Rough figures, taken from calculations and perturbed at random

When C_{O}–Hᵢ in β-Ga₂O₃ (space group C2/m, no. 12) is calculated with approximate hybrid DFT (HSE06), the binding energy of the complex for EF at the CBM (> 0 is attractive) is 2.47 eV.